Within ML-r²SCAN, a cubic NiRhZnSn(110) slab (F-43m, no. 216) is found to have a surface energy of 1.10 J/m2.